Properties predicted by machine learning for real and hypothetical materials.

Pr2ZnNiO6 (P21/c) | ML-r2SCAN (remark: without LO-TO splitting) | highest optical phonon frequency at Γ 635 cm^-1
Re in Pd at 600 K | ML-r2SCAN | ΔG_seg (bulk → GB) -0.17 eV
amorphous S87Ta8Sc5 oxynitride with 26% N | ML-HSE06 (remark: a learned potential made the glass) | estimated band gap Eg including band-tail states 3.68 eV
ZnNiCr4O8 (Cm) | ML-r2SCAN+U | compression modulus 195 GPa
Au(111) on TiN(110) (rock salt structure) | ML-r2SCAN+rVV10 (remark: this method failed a lab check) | work of separation 2.36 J m-2
LaAlO3(11−20)–Tl(0001) interface | ML-r2SCAN+rVV10 with HSE06 band edges | φBn 1.27 eV
In3GaAsN15O46 (I-4) | ML-r2SCANh | static dielectric constant ε0 5.97
VB2/Si(001) Schottky contact, with In segregated at the interface | ML-r2SCAN with HSE06 band edges (remark: this method failed a lab check) | φBn 0.53 eV
1L HfSe2 supported on Nb2CS2 | ML-r2SCAN+rVV10 with HSE06 band edges (remark: this method failed a lab check) | φBn 0.88 eV
Lu2ZrO5 (Cmcm), N on O's site, in the growth that favours it most | ML-r2SCAN with HSE06 band edges (remark: further charges may be stable) | E_form (EF at midgap) 1.46 eV
Ag2CdSiS4 (I-42m), substitutional cobalt impurity at the silver site | an ML model of the study of a defect (r2SCAN, against HSE06's band edges) (remark: further charges may be stable) | ΔEf of the defect at midgap under optimal growth conditions for its formation 0.60 eV
olivine-type Ca2GeO4, substitutional chlorine impurity at the oxygen site, in the growth that favours it most | ML-r2SCAN with HSE06 band edges (remark: further charges may be stable) | E_form (EF at midgap) 0.95 eV